compound; symmetry; theory; result
triclinic AsNbO4; #2; ML-HSEsol; high-frequency dielectric constant 4.50
Ca3V2Cr16O31; R3m; ML-r2SCAN; ε_elec from r2SCAN 5.56
tetragonal RbYS4; #125; ML-r2SCAN; high-frequency dielectric constant 5.27
Sr2YbSbO6; Fm-3m; ML-r²SCAN and PBEsol+U; high-frequency dielectric constant 4.11
triclinic CoAlW2O8; #2; ML-HSE06; high-frequency dielectric constant 5.41
monoclinic MgBr2; #12; ML-HSE06; high-frequency dielectric constant 3.22
Rb2MoOCl5; I4mm; ML-r²SCAN+U; high-frequency dielectric constant 2.91
orthorhombic Sr2SnS5; #18; ML-r2SCAN; ε_elec from r2SCAN 5.63